ML estimates for possibly hypothetical materials

ML-DFT-r2SCAN run on RuScBa₃O₆ (R-3c, rhombohedral) finished: K_0 = 113 GPa